Task: estimate the ML-r2SCANh result for cesium cobalt oxide (CsCoO2) in Cmcm.
Answer: static εr 8.9

Q: What does ML-r2SCAN+rVV10 give for the (011) surface plane of PbCl2-type ThO2?
A: The IP is 6.09 eV.